Surrogate-model predictions

Li(110) covered by ZrGe(001) | surrogate r2SCAN+rVV10 | work of separation 1.6 J/m²
Ag2BaGeS4(001) covered by hexagonal YSi2(11-20) | surrogate r2SCAN+rVV10 (remark: this method failed a lab check: work of separation) | work of separation 0.63 J/m²
Pm-3m HoRh(110) on I-42d CdGeAs2(110) | surrogate r2SCAN+rVV10 (remark: this method failed a lab check: work of separation) | work of separation 2.15 J/m²
RbDyO2(10-14) covered by SrSn2As2(0001) | surrogate r2SCAN+rVV10 (remark: this method failed a lab check: work of separation) | work of separation 0.37 J/m²
Pm-3m CoGa(110) on P4/mmm NbIr(110) | surrogate r2SCAN+rVV10 | work of separation 4.5 J/m²
Cu2HgSiTe4(001) covered by MnO2(100) | surrogate r2SCAN+rVV10 | work of separation 0.74 J/m²
TiGe2(111) covered by YSe(100) | surrogate r2SCAN+rVV10 | work of separation 1.39 J/m²
Xe(100) covered by CaAg(111) | surrogate r2SCAN+rVV10 (remark: this method failed a lab check: work of separation) | work of separation 0.14 J/m²
Ni3P(101) covered by Cr2AlC(0001) | surrogate r2SCAN+rVV10 | work of separation 4.64 J/m²
Sc2C(10-10) covered by Ag(110) | surrogate r2SCAN+rVV10 | work of separation 2.35 J/m²
Pd7Se2(10-1) covered by Nb3Au(100) | surrogate r2SCAN+rVV10 | work of separation 4.12 J/m²
LaNi2(100) covered by NbB(010) | surrogate r2SCAN+rVV10 | work of separation 3.66 J/m²